Q: What does ML-r2SCAN give for Ag9As7Co3Pr2 [P-6, hexagonal] (remark: 4f moments left out)?
A: The absolute spin polarisation at the Fermi level is 0.4 %.

Q: What does ML-r2SCAN give for BReTa [P-62m, hexagonal]?
A: The absolute spin polarisation at the Fermi level is 4.0 %.

Q: What does ML-r2SCAN give for Ge5O12V4 [Fmmm, orthorhombic]?
A: The absolute spin polarisation at the Fermi level is 1.9 %.

Q: What does ML-r2SCAN give for Sm4EuCu3C [C2/m] (remark: 4f moments left out)?
A: The absolute spin polarisation at the Fermi level is 3.9 %.

Q: What does ML-r2SCAN give for CaNi2RuSb3 [P-1, triclinic]?
A: The absolute spin polarisation at the Fermi level is 2.6 %.

Task: estimate the ML-r2SCAN result for Cu3Sr4 [R-3, rhombohedral].
Answer: absolute spin polarisation at the Fermi level 5.7 %

Task: estimate the ML-r2SCAN result for Au4CaCuMg2 [R-3m, rhombohedral].
Answer: absolute spin polarisation at the Fermi level 4.5 %

Task: estimate the ML-r2SCAN+U result for Ba4NiO12ZnZr2 [R-3m, rhombohedral].
Answer: absolute spin polarisation at the Fermi level 87.2 %